compound  space group  case  functional  remark  result
Ge<sub>9</sub>Si  I-4m2  -  ML-r2SCANh  -  predicted band-gap energy 0.99 eV
Na<sub>2</sub>BaCl<sub>4</sub>  Cmmm  -  ML-r2SCAN+U  -  electron effective mass 0.52 mₑ
a-As<sub>30</sub>In<sub>15</sub>Se<sub>55</sub>  -  -  ML-r2SCAN meta-GGA  a learned potential made the glass  zero-frequency dielectric constant 15.6
AgTeO<sub>3</sub>  R3  -  ML-r2SCANh  -  optical dielectric constant 4.97
AsOBr<sub>3</sub>  Pnma  (010) surface  ML-r2SCAN+rVV10  -  ionization potential 7.18 eV
SrMg<sub>2</sub>SnF<sub>10</sub>  Pnc2  -  ML-r2SCAN meta-GGA  -  electron effective mass 0.75 mₑ
tetragonal Ni<sub>3</sub>P(110)/hexagonal MgTe(10-10) interface, coincidence cell 2  -  -  ML-r2SCAN+rVV10  this method failed a lab check  W<sub>sep</sub> 1.02 J/m²
a-Hf<sub>0.72</sub>Al<sub>0.28</sub>O<sub>0.475</sub>N<sub>0.923</sub>  -  -  ML-r2SCAN meta-GGA  a learned potential made the glass  zero-frequency dielectric constant 21.7
Ca3V2O8  Cmce  neutral V vacancy, V-rich  ML-r2SCAN meta-GGA  -  E<sub>f</sub> 13.12 eV
CaMgIr  P-62m  Ir–Mg antisite pair, charge: 0  ML-r2SCAN meta-GGA  -  formation energy of a close antisite pair 1.89 eV
cubic NaBr(100) grown on trigonal La<sub>2</sub>O<sub>3</sub>(0001)  -  -  ML-r2SCAN+rVV10 with HSE06 band edges  -  VBO (NaBr relative to La<sub>2</sub>O<sub>3</sub>) -0.44 eV
CuTa/amorphous SiO<sub>2</sub> interface  -  -  ML-r2SCAN meta-GGA  a learned potential made the glass; this method failed a lab check  effective work function 4.06 eV
Nb<sub>3</sub>Rh<sub>3</sub>Pd<sub>2</sub>  Pmmm  (120) surface  ML-r2SCAN meta-GGA  -  workfunction 4.46 eV
Sr<sub>3</sub>BiO<sub>5</sub>  Pm  -  ML-r2SCAN meta-GGA  -  effective mass (holes) 2.32 mₑ
Mg<sub>2</sub>MnNi<sub>3</sub>  P6<sub>3</sub>/mmc  Ni–Mg antisite pair, charge: 0  ML-r2SCAN meta-GGA  -  formation energy of a close antisite pair 1.32 eV
YZrSc<sub>4</sub>Si<sub>8</sub>  Immm  -  ML-DFT (PBEsol)  -  compression modulus 108 GPa
CaZnGaFeO<sub>5</sub>  P-1  -  ML-r2SCAN+U  -  formation energy per atom -2.19 eV atom⁻¹
ZrIr  Pm-3m  (110) surface  ML-RPBE  -  DFT-RPBE adsorption energy E<sub>ads</sub> of O -1.67 eV
B2 TiTc(100) deposited on tetragonal InGaAs<sub>2</sub>(100) [zincblende (110)]  -  -  ML-r2SCAN+rVV10 with HSE06 band edges  this method failed a lab check  n-type Schottky barrier 0.04 eV
MgZn<sub>4</sub>Se<sub>5</sub>  I-4m2  -  ML-HSE06 hybrid DFT  -  predicted band-gap energy 2.57 eV
Ca<sub>2</sub>Al<sub>4</sub>Ga<sub>3</sub>Ni<sub>6</sub>  Cccm  -  ML-r2SCAN meta-GGA  -  rigidity modulus 52 GPa
amorphous 48.6SiO<sub>2</sub>–35.8TiO<sub>2</sub>–12.7B<sub>2</sub>O<sub>3</sub>–2.9Lu<sub>2</sub>O<sub>3</sub> (mol%)  -  -  ML-r2SCAN+rVV10  a learned potential made the glass  formation energy per atom -3.00 eV atom⁻¹
amorphous 80HfO<sub>2</sub>–11.1Al<sub>2</sub>O<sub>3</sub>–8.9ZrO<sub>2</sub> (mol%)  -  -  ML-r2SCAN+rVV10  a learned potential made the glass  modulus of elasticity in tension 153 GPa
MoIn<sub>31</sub>P<sub>32</sub>  P-43m  (100) surface, from the bulk band edges  ML-r2SCAN+rVV10  -  ionization potential 4.82 eV
CdAl<sub>2</sub>S<sub>4</sub>  Pnma  temperature: 300 K  ML-r2SCAN+rVV10  -  phonon thermal conductivity of the isotopically pure crystal 4.6 W/(m K)
PNbO<sub>5</sub>  C2/c  (110) surface  an ML model of the study of adsorption in HSE06+D4 (starting from r2SCAN's structures)  -  sulfur adsorption energy E<sub>ads</sub> at the HSE06-D4 level 1.25 eV
TaNi2B2  Cmc21  -  ML-r2SCAN, quasi-harmonic to first order  -  α<sub>V</sub>/3 at 300 K (r2SCAN) 7.2 ×10⁻⁶ K⁻¹
PbTa<sub>2</sub>O<sub>6</sub>  R3  -  ML-HSE06 hybrid DFT  -  optical dielectric constant 4.82
Nb3Pt on CdZnTe2(001)  -  -  ML-r2SCAN with HSE06 band edges  this method failed a lab check  n-type Schottky barrier 0.85 eV
Nb<sub>4</sub>RhAu<sub>3</sub>  C2/m  -  ML-r2SCAN meta-GGA  -  predicted band-gap energy 0.00 eV
Y5Cu2Te2  Cmce  (311) surface  ML-r2SCAN+rVV10  -  workfunction 3.23 eV
fcc Rh(111)/tetragonal VNi<sub>3</sub>(112) interface, coincidence cell 4  -  -  ML-r2SCAN+rVV10  this method failed a lab check  W<sub>sep</sub> 5.50 J/m²